At the ML-r²SCAN+rVV10 level, Ca4Sr8Se3S9 (Immm) shows an average speed of sound of 3.47 km s⁻¹.
According to ML-r²SCAN, Ga3Pt5O (I4/mcm) has a bulk modulus divided by modulus of rigidity of 3.98.
At the ML-r²SCAN level, Zr6SiGe2 (P-6) shows a cohesive energy of the solid of 5.98 eV atom⁻¹.
At the ML-r²SCAN+U level, Fe2AlInO6 (R3) shows a mh* (ab plane) of 3.2 m_e.
According to ML-r²SCAN+rVV10, Tl(0001) on MoO2(100) (tugarinovite structure) (remark: this method failed a lab check) has a wetting angle of 43 degrees.
According to ML-r²SCAN, SnIr4La2Ge3 (P-4m2) has a smallest intraband plasma frequency of 2.18 eV.
According to ML-r²SCAN, TiHf12N7 (R-3) has a DFT+SOC formation energy of -1.31 eV atom⁻¹.
According to ML-r²SCAN, GdNaCs2HF5 (P3m1) has a CB1–CB2 separation within the CBM spin channel of 0.04 eV.
At the ML-r²SCAN level, Zr2PS2 (P21/m) shows a vF,rms of 4.40 ×10⁵ m/s.
According to ML-r²SCAN, Zr3Pd4ScLa2 (P-4m2) has a smallest intraband plasma frequency of 2.34 eV.
At the ML-r²SCAN level, Na6CrSiO8 (I41/amd) shows a single-crystal elastic constant C11 of 110 GPa.
At the ML-r²SCAN+rVV10 level, Al2InTi (P42/mbc) shows a magnetic moment per atom of 0.000 μB per atom.